Rough figures, taken from calculations and perturbed at random.

The table lists the approximate DFT-r2SCAN energy of segregation to the interface from within InP for interfacial Bi occupying As or P lattice sites in the In0.5Ga0.5As/InP(001) heterostructure (at a coverage of 0.72 × 10¹⁴ atoms cm⁻²) as about -0.06 eV.
Property: energy of segregation to the interface from within Si0.5Ge0.5; system: Se_Ge or Se_Si at the Si0.5Ge0.5/Ge(001) heterointerface (at a coverage of 1.55 × 10¹⁴ atoms cm⁻²) (remark: the alloy is an ordered stand-in); approximate DFT-r2SCAN value: about 0.04 eV.
The approximate DFT-r2SCAN prediction for the energy of segregation to the interface from within Si0.75Ge0.25 of F as an interstitial at the interface of Si0.75Ge0.25 on Si(110) (0.6×10¹⁴ per cm²) (remark: the alloy is an ordered stand-in) is 0.01 eV.
Approximate DFT-HSE06 predicts the energy of segregation to the interface from within InP for interfacial S occupying As or P lattice sites in the In0.5Ga0.5As/InP(001) heterostructure (at a coverage of 1.43 × 10¹⁴ atoms cm⁻²) to be about -0.1 eV.
Here the energy of segregation to the interface from within GaAs for C in place of As at the interface of AlAs on GaAs(001) (1.56×10¹⁴ per cm²) is given by approximate DFT-HSE06 as about -0.42 eV.
Using approximate DFT-r2SCAN, we find that the solute segregation energy ΔE_seg referenced to a bulk-like site in Ge for Pb_Ge or Pb_Si at the Si0.5Ge0.5/Ge(001) heterointerface (at a coverage of 0.78 × 10¹⁴ atoms cm⁻²) (remark: the alloy is an ordered stand-in) is about -0.1 eV.
When Tl in place of Ge or Si at the interface of Ge on Si0.25Ge0.75(001) (0.79×10¹⁴ per cm²) (remark: the alloy is an ordered stand-in) is treated with approximate DFT-r2SCAN, the energy of segregation to the interface from within Si0.25Ge0.75 is -0.1 eV.
For substitutional Te on the As site at the Al0.5Ga0.5As/GaAs(001) interface (at a coverage of 0.78 × 10¹⁴ atoms cm⁻²), approximate DFT-r2SCAN gives the energy of segregation to the interface from within Al0.5Ga0.5As as about 0.0 eV.
The short answer is that the approximate DFT-HSE06 energy of segregation to the interface from within Si0.25Ge0.75 for Zn in place of Ge or Si at the interface of Ge on Si0.25Ge0.75(001) (1.59×10¹⁴ per cm²) (remark: the alloy is an ordered stand-in) is about -0.1 eV.
The approximate DFT-r2SCAN prediction for the solute segregation energy ΔE_seg referenced to a bulk-like site in Ge of the GaAs/Ge(110) heterojunction with Sn replacing an interfacial Ge atom (at a coverage of 0.73 × 10¹⁴ atoms cm⁻²) is about -0.2 eV.
The solute segregation energy ΔE_seg referenced to a bulk-like site in Si obtained with approximate DFT-HSE06 for the GaP/Si(001) heterojunction with N replacing an interfacial Si atom (at a coverage of 1.69 × 10¹⁴ atoms cm⁻²) (remark: another sort of site lies lower) is -0.50 eV.
Approximate DFT-HSE06 puts the energy of segregation to the interface from within In0.5Al0.5As for interfacial Mg occupying Al or In lattice sites in the In0.5Al0.5As/InP(001) heterostructure (at a coverage of 1.43 × 10¹⁴ atoms cm⁻²) at about -0.06 eV.
For Bi_Ge or Bi_Si at the Si0.5Ge0.5/Si(111) interface (at a coverage of 1.95 × 10¹⁴ atoms cm⁻²) (remark: the alloy is an ordered stand-in), the energy of segregation to the interface from within Si0.5Ge0.5 at the approximate DFT-r2SCAN level of theory is about -0.1 eV.
For Sn substituting for Ge or Si at the Si/Si0.75Ge0.25(001) interface (at a coverage of 1.66 × 10¹⁴ atoms cm⁻²) (remark: the alloy is an ordered stand-in), the solute segregation energy ΔE_seg referenced to a bulk-like site in Si expected from approximate DFT-HSE06 is about 0.1 eV.
